Machine-learning estimates for real and hypothetical materials (not first-principles results):

[ML-r2SCAN+rVV10] Ga3S4 [P-43m, cubic]: spectral position of the reflectivity minimum = 680 nm
[ML-r2SCAN] V2Zr2TiO6 [Cmmm, orthorhombic]: spectral position of the reflectivity minimum = 485 nm
[ML-r2SCAN] AuFe2BaGe [I4mm, tetragonal]: spectral position of the reflectivity minimum = 494 nm
[ML-r2SCAN] Ni3Pd3Pt [R-3]: spectral position of the reflectivity minimum = 496 nm
[ML-r2SCAN] Zr4Sc3Ti28N41 [R-3m]: spectral position of the reflectivity minimum = 691 nm
[ML-r2SCAN] AuPdIr2Mg2Y3 [R-3m, rhombohedral]: spectral position of the reflectivity minimum = 525 nm
[ML-r2SCAN] Ru9Mo2Sc3Mg3Ca3 [Pnma, orthorhombic]: spectral position of the reflectivity minimum = 495 nm
[ML-r2SCAN] In2CuPtLa [C222_1, orthorhombic]: spectral position of the reflectivity minimum = 441 nm
[ML-r2SCAN] Ga10SbPtS2 [P4/mmm]: spectral position of the reflectivity minimum = 501 nm
[ML-r2SCAN] Y4Ga2N [I41/amd]: spectral position of the reflectivity minimum = 451 nm
[ML-r2SCAN] Cu4Te2SeS [I-42m]: spectral position of the reflectivity minimum = 441 nm
[ML-r2SCAN] YAs2 [Pnma, orthorhombic]: spectral position of the reflectivity minimum = 557 nm
[ML-r2SCAN] Al7Ru5Zr6 [P6_3/mcm, hexagonal]: spectral position of the reflectivity minimum = 512 nm
[ML-r2SCAN] Ag3Mg4Ca2BaP2 [Cmcm, orthorhombic]: spectral position of the reflectivity minimum = 557 nm
[ML-r2SCAN] Au3Pt2Ca [P6/mmm, hexagonal]: spectral position of the reflectivity minimum = 500 nm
[ML-r2SCAN] Y2Pd6P [Fm-3m]: spectral position of the reflectivity minimum = 612 nm
[ML-r2SCAN] Pd5SiSb [P3, trigonal]: spectral position of the reflectivity minimum = 606 nm
[ML-r2SCAN] CuNiMnGe [F-43m, cubic]: spectral position of the reflectivity minimum = 552 nm
[ML-r2SCAN] SbPd2Au [P4/mmm]: spectral position of the reflectivity minimum = 571 nm
[ML-r2SCAN] Ni4ScLa [F-43m, cubic]: spectral position of the reflectivity minimum = 530 nm
[ML-r2SCAN] Sr2Ni3CuAs4 [Fm-3]: spectral position of the reflectivity minimum = 469 nm
[ML-r2SCAN] Pt18Mo7Cr3Nb12 [P4/mmm, tetragonal]: spectral position of the reflectivity minimum = 492 nm
[ML-r2SCAN] ScHf4S8 [R-3m]: spectral position of the reflectivity minimum = 680 nm
[ML-r2SCAN] V3Ir [Immm]: spectral position of the reflectivity minimum = 445 nm